| compound | symmetry | case | theory | surface energy per unit area [J m-2] |
|---|---|---|---|---|
| P16S17 | P1 | (010) slab | ML-r2SCAN+rVV10 | 0.1 |
| In2Ni12Ag9Pd9 | P2_12_12 | (101) slab | ML-r2SCAN meta-GGA | 1.4 |
| BiTlTe | P21/m | (10-1) surface | ML-r2SCAN meta-GGA | 0.2 |
| Tl4ScBr3Cl4 | P6_3 | (10-11) slab | ML-r2SCAN+rVV10 | 0.2 |
| Cs4Mg3GeI12 | R-3m | (01-12) surface | ML-r2SCAN+rVV10 | 0.2 |
| BaNaInGeS4 | Cmcm | (010) surface | ML-r2SCAN+rVV10 | 0.4 |
| AgCuPtS2 | I4/mmm | (105) surface | ML-r2SCAN+rVV10 | 0.7 |
| ZnSiN2 | P2/m | (10-2) slab | ML-r2SCAN meta-GGA | 1.4 |
| Sr3O2 | P-3m1 | (10-10) slab | ML-r2SCAN+U | 0.6 |
| ZrMn2GaGe | I4mm | (103) slab | ML-r2SCAN meta-GGA | 1.4 |
| Pb7RuBi | P3m1 | (10-12) surface | ML-DFT (PBEsol) | 0.4 |
| La13Al2 | P-1 | (110) slab | ML-r2SCAN meta-GGA | 0.8 |
| CaPdSi2 | Cmcm | (110) slab | ML-r2SCAN meta-GGA | 1.0 |
| V3Fe | Pm-3n | (110) slab | ML-r2SCAN meta-GGA | 3.1 |
| MgAl2SiSb4 | Pmn21 | (120) surface | ML-r2SCAN+rVV10 | 0.6 |
| Zr3Mo | Pmma | (001) surface | ML-r2SCAN meta-GGA | 1.6 |